Surrogate-model predictions for real and hypothetical materials (not calculations).

* Bi(0001) on top of ScPO4(100): ML-r²SCAN+rVV10 with HSE06 band edges Ec − EF at the interface 1.9 eV
* Cu(111) on AlF3(10−10) (rhombohedral trifluoride structure): ML-r²SCAN+rVV10 with HSE06 band edges Ec − EF at the interface 2.5 eV
* Rh(001) on SnO(001) (litharge structure): ML-r²SCAN+rVV10 with HSE06 band edges Ec − EF at the interface 0.1 eV
* Sn(100) on WO3(010) (monoclinic tungsten trioxide structure): ML-r²SCAN+rVV10 with HSE06 band edges Ec − EF at the interface 0.0 eV
* Cr(110) on top of SrO(001): ML-r²SCAN+rVV10 with HSE06 band edges Ec − EF at the interface 1.6 eV
* Pt3Sn(111) on top of Sn-terminated CaSnO3(010): ML-r²SCAN+rVV10 with HSE06 band edges Ec − EF at the interface 1.9 eV
* Cr(110) on top of LaScO3(010): ML-r²SCAN+rVV10 with HSE06 band edges Ec − EF at the interface 2.2 eV
* NiAl(110) on MgO(110) (rock salt structure): ML-r²SCAN+rVV10 with HSE06 band edges Ec − EF at the interface 2.8 eV